Rough figures, taken from calculations and perturbed at random

| compound | space group | system | method | result |
|---|---|---|---|---|
| SiC | P63mc | interstitial Ti atom [+2], 4H, unpaired electrons: 2 | approximate r2SCAN | rate-limiting migration barrier (within the (0 0 1) plane) 2.85 eV |
| GaSb | F-43m | Cl migration by the interstitial mechanism, zinc-blende, charge -1 | approximate r2SCAN | migration barrier (in all three dimensions) 1 eV |